Estimates, from a fitted model

The ML-estimated Young's modulus exhibited by CoEuTi is 56 GPa.